Surrogate-model predictions

estimated r²SCAN+rVV10 run on trigonal CdAs2O6(10-11) covered by hexagonal NbSe2(0001) (remark: this method failed a lab check: work of separation) finished: work per unit area to separate the interface into two free surfaces = 0.26 J/m2
estimated r²SCAN+rVV10 run on HfO2(001) [Pbca] covered by cubic Mo(100) (remark: this method failed a lab check: work of separation) finished: work per unit area to separate the interface into two free surfaces = 2.21 J/m2
estimated r²SCAN+rVV10 run on orthorhombic Ca2SnO4(101) covered by cubic LaBi(100) (remark: this method failed a lab check: work of separation) finished: work per unit area to separate the interface into two free surfaces = 0.94 J/m2
estimated r²SCAN+rVV10 run on Ca(001)/HfO2(111) (baddeleyite type) (remark: this method failed a lab check: a work of adhesion's change between two substrates) finished: reversible work per unit area to separate the interface into two free surfaces = 1.17 J/m2
estimated r²SCAN+rVV10 run on P-3m1 PtSe2(0001) on Fdd2 PtF4(110) (remark: this method failed a lab check: work of separation) finished: work per unit area to separate the interface into two free surfaces = 0.47 J/m2
estimated r²SCAN+rVV10 run on P-6m2 TaN(10-11) on Pmmn RuB2(110) finished: work per unit area to separate the interface into two free surfaces = 4.76 J/m2
estimated r²SCAN+rVV10 run on orthorhombic Cs2S(100) covered by cubic NdPt2(100) (remark: this method failed a lab check: work of separation) finished: work per unit area to separate the interface into two free surfaces = 0.94 J/m2
estimated r²SCAN+rVV10 run on cubic NaBr(110) covered by cubic YNi2(100) (remark: this method failed a lab check: work of separation) finished: work per unit area to separate the interface into two free surfaces = 0.7 J/m2
estimated r²SCAN+rVV10 run on orthorhombic Ba2ZnAs2(110) covered by hexagonal CuS(0001) (remark: this method failed a lab check: work of separation) finished: work per unit area to separate the interface into two free surfaces = 1.12 J/m2
estimated r²SCAN+rVV10 run on Ca(001) on ZrSi(111) (FeB structure) (remark: this method has passed no lab check, and failed one on pairs that react) finished: reversible work per unit area to separate the interface into two free surfaces = 1.78 J/m2
estimated r²SCAN+rVV10 run on R-3m SnSb2Te4(0001) on P42/nmc ZrO2(101) finished: work per unit area to separate the interface into two free surfaces = 0.33 J/m2
estimated r²SCAN+rVV10 run on orthorhombic FeAl3Si2(001) covered by cubic VN(100) finished: work per unit area to separate the interface into two free surfaces = 2.5 J/m2